* Ba(110) on Ga2O3(0001) (corundum structure): ML-r2SCAN+rVV10 (remark: this method failed a lab check) W_sep 2.01 J/m^2
* Ni₆O₇ (space group R-3), (10-10) surface: ML-r²SCAN E_vac − E_VBM 5.39 eV
* BaMgCoO4 (space group P21/m): ML-HSE06 predicted band-gap energy 3.01 eV
* copper zinc silicon selenide (Cu₂ZnSiSe₄) (space group Pmn2₁), phosphorus dopant on a silicon site: ML-r2SCAN with HSE06 band edges (remark: further charges may be stable) E(−/0) - E_VBM 1.18 eV
* ZnZr₇SrAs₄ (space group P222₁): ML-r²SCAN enthalpy of formation -0.96 eV/atom
* Al₂Pd₈Sb (space group C2/m): ML-r²SCAN predicted band-gap energy 0.00 eV
* SnZnHfOx glass (Sn:Zn:Hf = 69:22:9): ML-r2SCAN with HSE06's shift (remark: a learned potential made the glass; this method failed a lab check) predicted optical band gap (Tauc) 2.46 eV
* PtBa₅ (space group Cm): ML-r²SCAN predicted band-gap energy 0.00 eV